Neural-network predictions for possibly hypothetical materials.

* R-3m NaYS2(0001) on Pm-3m SrTiO3(110): ML-r2SCAN+rVV10 with HSE06 band edges VBO (NaYS2 relative to SrTiO3) 2.14 eV
* Mg2(AsO4)F (C2/c, no. 15): ML-DFT (r2SCAN) effective hole mass 6.5 mₑ
* monolayer α-In2Se3 (octahedral In down)/TiC(100) interface: ML-r2SCAN+rVV10 with HSE06 band edges (remark: this method failed a lab check) electron Schottky barrier -0.37 eV
* Hf10AlSi5 (Pnma, no. 62): ML-DFT (r2SCAN) intraband plasma energy at the r2SCAN level 2.12 eV
* amorphous 87TiO2–13SrO (mol%): ML-r2SCAN with HSE06's shift (remark: a learned potential made the glass; this method failed a lab check) estimated band gap energy by the Tauc method 4.11 eV
* NiOs on an a-ZrO2 substrate: ML-DFT (r2SCAN) (remark: a learned potential made the glass) work of separation W_sep without relaxation 2.13 J m-2
* Y2Pd3 (Immm, no. 71): ML-DFT (r2SCAN) estimated bandgap 0.00 eV
* Pm-3m TmTl(100) on I41/amd YSi2(001): ML-r2SCAN+rVV10 (remark: this method failed a lab check) work of separation per unit area 3.16 J m-2
* AgSn2As3 (Cc, no. 9), (13-1)-oriented surface: ML-r2SCAN+rVV10 surface energy γ 0.67 J m-2
* TiAl(101) on C(111) (diamond structure): ML-r2SCAN+rVV10 (remark: this method failed a lab check) interface separation energy 2.14 J m-2
* amorphous Hf57Y36Si7 oxynitride with 50% N: ML-r2SCAN with HSE06's shift (remark: a learned potential made the glass; this method failed a lab check) estimated band gap energy by the Tauc method 3.34 eV
* YInTeO6 (P312, no. 149), (0001)-oriented surface: ML-r2SCAN+rVV10 ionization energy 6.40 eV
* MgSn2Cl6 (C2/m, no. 12): ML-r2SCAN+rVV10 average electron effective mass 0.69 mₑ
* BeIn7V7O28(SO4) (P1), (10-2) surface, from the bulk band edges: ML-DFT (r2SCAN) ionization energy 8.06 eV
* Yb2CoCu8Ni3 (P3m1): ML-DFT (r2SCAN) ρ(300 K) 18.0 micro-ohm cm
* face-centered cubic Pt(110) on a wurtz-stannite Cu2MgSiSe4(010) substrate: ML-r2SCAN+rVV10 with HSE06 band edges (remark: this method failed a lab check) electron Schottky barrier 1.30 eV
* RbAgCu2Cl4 (I222, no. 23), (010)-oriented surface: ML-r2SCAN+rVV10 ionization energy 5.61 eV
* Fe2AgCu (Pmmm, no. 47): ML-DFT (r2SCAN) compression modulus 140 GPa
* Sc5HfGa6 (Immm, no. 71): ML-DFT (r2SCAN) compression modulus 89 GPa
* AlPt on an a-SiO2 substrate: ML-DFT (r2SCAN) (remark: a learned potential made the glass) work of separation W_sep without relaxation 0.71 J m-2
* amorphous 71.8SnO2–15.4P2O5–12.8Ga2O3 (mol%): ML-r2SCAN+rVV10 (remark: a learned potential made the glass) ρ 5.22 g/cc
* monoclinic HfS3(001)/cubic Cs2PbCl6(100): ML-r2SCAN+rVV10 with HSE06 band edges VBO (HfS3 relative to Cs2PbCl6) 0.23 eV
* CuZnVO4 (R3, no. 146), (02-21)-oriented surface: ML-r2SCAN+U+rVV10 surface energy γ 0.77 J m-2
* LaAu2GaGe (P4/nmm, no. 129), (001)-oriented surface: ML-DFT (r2SCAN) surface energy γ 1.20 J m-2